- Ca2As2O7 [C2]: ML-HSE06 reflectance in the transparent region below the gap 0.0640
- LiCoAs2O7 [P1]: ML-HSE06 reflectance in the transparent region below the gap 0.102
- CaNi2O5 [C2/c]: ML-r²SCAN reflectance in the transparent region below the gap 0.242
- La5As2O10Cl [C2/m]: ML-HSE06 reflectance in the transparent region below the gap 0.109